Estimates, from a fitted model

# ML-estimated melting temperature [kelvins]; ML-estimated Young's modulus E [GPa]
Er26 In9 Ni8 | 1300 83
YPd | 1700 85
Bi4 O9 Y2 | 1500 101
MnCl4 | 410 19.7
Cs1 Er6 F1 I12 | 1100 25.5
mercury(I) nitrite | 530 25.3
Sb1.3Na0.7 | 720 27.4
C5 Sr6 | 1400 44.4